Rb3SbO4(210) (P4122) by ML-r2SCAN → surface energy per unit area 0.4 J/m²
ordered In1.5Ga1.5Sn4(010) (Cccm) by ML-r2SCAN → surface energy per unit area 0.4 J/m²
ordered CaSe0.25S0.75(010) (P2/c) by ML-r²SCAN+rVV10 → surface energy per unit area 0.7 J/m²
PbSe3 (P-421m), (102) surface by ML-r²SCAN+rVV10 → surface energy per unit area 0.3 J/m²
CrSbS3(112) (Pnma) by ML-r²SCAN+rVV10 → surface energy per unit area 0.6 J/m²
Al2Au7(100) (P21/m) by ML-r2SCAN → surface energy per unit area 0.9 J/m²
Zn4CdS5 (I-4m2), (114) surface by ML-r2SCAN → surface energy per unit area 0.5 J/m²
Na4Tc6O19(110) (I23) by ML-r2SCAN → surface energy per unit area 0.6 J/m²
Zn4Ga6O12(O2) (Cmc21), (010) face by ML-r2SCAN → surface energy per unit area 1.0 J/m²
Fe2GaGe (Fm-3m), (110) surface by ML-r2SCAN → surface energy per unit area 1.0 J/m²
RhV2Te6(100) (C2/m) by ML-r²SCAN+rVV10 → surface energy per unit area 0.2 J/m²
Rb2HfO3(100) (P21/m) by ML-r2SCAN → surface energy per unit area 0.3 J/m²